ML estimates for possibly hypothetical materials (not calculations):

monoclinic Ca$_2$Mg$_9$MnTe$_{12}$ [P2$_1$/c], H$_{\mathrm{i}}$ / ML-r2SCAN, against HSE06's band edges / min(E$_T$ − E$_V$, E$_C$ − E$_T$) for the deepest defect level 0.76 eV
orthorhombic stannic selenide (SnSe$_2$) [Fdd2], As$_{\mathrm{Sn}}$ / ML-r2SCAN+rVV10, against HSE06's band edges / min(E$_T$ − E$_V$, E$_C$ − E$_T$) for the deepest defect level 1.01 eV
rhombohedral BiSbTe$_3$ [R3m], H$_{\mathrm{i}}$ / ML-r2SCAN+rVV10, against HSE06's band edges / min(E$_T$ − E$_V$, E$_C$ − E$_T$) for the deepest defect level 0.147 eV
cubic Ca$_4$Ta$_6$O$_{19}$ [I23], Y$_{\mathrm{Ta}}$ / ML-r2SCAN, against HSE06's band edges / min(E$_T$ − E$_V$, E$_C$ − E$_T$) for the deepest defect level 1.48 eV
rhombohedral YBiO$_3$ [R3c], H$_{\mathrm{i}}$ / ML-r2SCAN, against HSE06's band edges / min(E$_T$ − E$_V$, E$_C$ − E$_T$) for the deepest defect level 1.37 eV
N-phase sodium metaniobate, F$_{\mathrm{i}}$ / ML-r2SCAN, against HSE06's band edges / min(E$_T$ − E$_V$, E$_C$ − E$_T$) for the deepest defect level 1.98 eV
MgSrSn2As4 [I-4], interstitial Mg / ML-r2SCAN+rVV10, against HSE06's band edges / min(E$_T$ − E$_V$, E$_C$ − E$_T$) for the deepest defect level 0.207 eV
monoclinic Ag$_2$CdSiTeSe$_3$ [Cm], N$_{\mathrm{i}}$ / ML-r2SCAN+rVV10, against HSE06's band edges / min(E$_T$ − E$_V$, E$_C$ − E$_T$) for the deepest defect level 0.393 eV
cubic Sr$_3$CaO$_4$ [Pm$\bar{3}$m], H$_{\mathrm{i}}$ / ML-r2SCAN, against HSE06's band edges / min(E$_T$ − E$_V$, E$_C$ − E$_T$) for the deepest defect level 1.49 eV
monoclinic Bi$_{10}$Mo$_3$O$_{24}$ [C2], Fe$_{\mathrm{i}}$ / ML-r2SCAN, against HSE06's band edges / min(E$_T$ − E$_V$, E$_C$ − E$_T$) for the deepest defect level 1.70 eV
PbPtF6 [R-3], interstitial Ag / ML-r2SCAN+rVV10, against HSE06's band edges / min(E$_T$ − E$_V$, E$_C$ − E$_T$) for the deepest defect level 1.46 eV
Lu3BiS6 [Ia-3], Fe on Lu's site / ML-r2SCAN, against HSE06's band edges / min(E$_T$ − E$_V$, E$_C$ − E$_T$) for the deepest defect level 0.92 eV
orthorhombic LaSbO$_3$ [Pnma], As$_{\mathrm{O}}$ / ML-r2SCAN, against HSE06's band edges / min(E$_T$ − E$_V$, E$_C$ − E$_T$) for the deepest defect level 1.44 eV
monoclinic Ba$_2$Tl$_2$O$_3$ [C2/m], Tl$_{\mathrm{i}}$ / ML-r2SCAN+rVV10, against HSE06's band edges / min(E$_T$ − E$_V$, E$_C$ − E$_T$) for the deepest defect level 0.62 eV
trigonal InAg$_2$ScTeSe$_3$ [P3m1], H$_{\mathrm{i}}$ / ML-r2SCAN, against HSE06's band edges / min(E$_T$ − E$_V$, E$_C$ − E$_T$) for the deepest defect level 0.185 eV
trigonal stannic sulfide (SnS$_2$) [P$\bar{3}$m1], H$_{\mathrm{i}}$ / ML-r2SCAN+rVV10, against HSE06's band edges / min(E$_T$ − E$_V$, E$_C$ − E$_T$) for the deepest defect level 0.449 eV
orthorhombic Cd$_2$GeAs$_4$ [Pnma], H$_{\mathrm{i}}$ / ML-r2SCAN, against HSE06's band edges / min(E$_T$ − E$_V$, E$_C$ − E$_T$) for the deepest defect level 0.183 eV
rhombohedral La$_3$AsSe$_3$ [R3c], F$_{\mathrm{i}}$ / ML-r2SCAN+rVV10, against HSE06's band edges / min(E$_T$ − E$_V$, E$_C$ − E$_T$) for the deepest defect level 0.398 eV
B4C [Cm], interstitial Ca / ML-r2SCAN, against HSE06's band edges / min(E$_T$ − E$_V$, E$_C$ − E$_T$) for the deepest defect level 1.19 eV
Mg2Pd3O8 [P63mc], interstitial H / ML-r2SCAN, against HSE06's band edges / min(E$_T$ − E$_V$, E$_C$ − E$_T$) for the deepest defect level 0.71 eV
Bi2O2(SO4) [C2/c], interstitial B / ML-r2SCAN, against HSE06's band edges / min(E$_T$ − E$_V$, E$_C$ − E$_T$) for the deepest defect level 1.28 eV
Ag2Ga2SeS3 [C2], Be on Ga's site / ML-r2SCAN, against HSE06's band edges / min(E$_T$ − E$_V$, E$_C$ − E$_T$) for the deepest defect level 0.283 eV
tetragonal AuAlTe$_2$ [I$\bar{4}$2d], H$_{\mathrm{i}}$ / ML-r2SCAN, against HSE06's band edges / min(E$_T$ − E$_V$, E$_C$ − E$_T$) for the deepest defect level 0.457 eV
orthorhombic nickel orthogermanate (Ni$_2$GeO$_4$) [Pbca], Os$_{\mathrm{i}}$ / ML-r2SCAN, against HSE06's band edges / min(E$_T$ − E$_V$, E$_C$ − E$_T$) for the deepest defect level 1.59 eV
triclinic NbSe$_2$Cl$_2$ [P$\bar{1}$], As$_{\mathrm{Se}}$ / ML-r2SCAN+rVV10, against HSE06's band edges / min(E$_T$ − E$_V$, E$_C$ − E$_T$) for the deepest defect level 0.70 eV
orthorhombic CdSiN$_2$ [Pna2$_1$], P$_{\mathrm{Si}}$ / ML-r2SCAN, against HSE06's band edges / min(E$_T$ − E$_V$, E$_C$ − E$_T$) for the deepest defect level 0.253 eV
monoclinic Cu$_2$ZnSiTeSe$_3$ [Cm], Ni$_{\mathrm{Cu}}$ / ML-r2SCAN, against HSE06's band edges / min(E$_T$ − E$_V$, E$_C$ − E$_T$) for the deepest defect level 0.441 eV
Pb3TiO5 [P21], interstitial Si / ML-r2SCAN, against HSE06's band edges / min(E$_T$ − E$_V$, E$_C$ − E$_T$) for the deepest defect level 1.34 eV
monoclinic Bi$_{14}$Mo$_5$O$_{36}$ [C2], H$_{\mathrm{i}}$ / ML-r2SCAN, against HSE06's band edges / min(E$_T$ − E$_V$, E$_C$ − E$_T$) for the deepest defect level 0.80 eV
orthorhombic CuHgSeBr [Pmma], H$_{\mathrm{i}}$ / ML-r2SCAN, against HSE06's band edges / min(E$_T$ − E$_V$, E$_C$ − E$_T$) for the deepest defect level 0.80 eV
orthorhombic CaTi$_2$O$_5$ [Pbam], Mg$_{\mathrm{Ti}}$ / ML-r2SCAN, against HSE06's band edges / min(E$_T$ − E$_V$, E$_C$ − E$_T$) for the deepest defect level 1.44 eV
triclinic Ga$_7$LuO$_{12}$ [P$\bar{1}$], Zn$_{\mathrm{i}}$ / ML-r2SCAN, against HSE06's band edges / min(E$_T$ − E$_V$, E$_C$ − E$_T$) for the deepest defect level 0.76 eV